# Output of a DFT surrogate

[ML-r2SCAN] Tc₃Re on a-HfO₂ (remark: a learned potential made the glass): unrelaxed work of separation = 2.61 J/m²
[ML-r2SCAN+rVV10] Pd(001) on NiGe(111) (MnP structure) (remark: this method failed a lab check): interface separation energy = 3.50 J/m²
[ML-r2SCAN+rVV10] AlPO₄(101̄2) with a Ga(010) overlayer (remark: this method failed a lab check): interface separation energy = 0.42 J/m²
[ML-r2SCAN+rVV10] CaF₂(110) with a Pb(001) overlayer (remark: this method failed a lab check): interface separation energy = 0.30 J/m²
[ML-r2SCAN+rVV10] monolayer PdSe₂ contacted by NiSi₂(110): unrelaxed work of separation W_sep = 1.46 J/m²
[ML-r2SCAN] (0001)-oriented PbSr₄Se₂S₃ surface (R3̄m, #166): specific surface energy = 0.50 J/m²
[ML-r2SCAN] AgHg2GaSe4 (I-42m): ε∞ (r2SCAN) = 10.7
[an ML model of the study of adsorption in HSE06 (starting from r2SCAN+rVV10's structures)] (1 0 1̄)-oriented CsSeS₃ surface (C2, #5): energy of oxygen adsorption with the Heyd–Scuseria–Ernzerhof (HSE06) functional = 1.85 eV